formula & space group & theory & Im ε$_{inter}$ at ħω = 2 eV \\
\hline
Cu$_{3}$Al$_{3}$LaB & P4bm & ML-r²SCAN & 18.8 \\
La$_{5}$Ge & P4/mmm & ML-r²SCAN & 22.4 \\
Al$_{2}$Fe$_{2}$Mg & I4/mmm & ML-r²SCAN & 23.2 \\
In$_{3}$Y$_{5}$ & I4/mcm & ML-r²SCAN & 11.6 \\
AlZn$_{2}$Ca & Cmcm & ML-r²SCAN & 25.7 \\
Mn3Cr4Ga2Ru3 & P-3m1 & ML-r²SCAN & 25.3 \\
Al$_{2}$LaBaSi$_{2}$ & P$\bar{3}$m1 & ML-r²SCAN & 13.2 \\
RuNi$_{2}$S$_{4}$ & Fdd2 & ML-r²SCAN & 17.9 \\
Ba2Ca6Mg6AgAu10 & I4/m & ML-r²SCAN & 10.8 \\
Ga$_{4}$AuY$_{5}$ & P4/mmm & ML-r²SCAN & 24.7 \\
Rh$_{2}$Pd$_{3}$Ir$_{3}$ & P$\bar{4}$ & ML-r²SCAN & 28.8 \\
La2Ti4Zn2Rh4N7 & Cmcm & ML-r²SCAN & 16.4 \\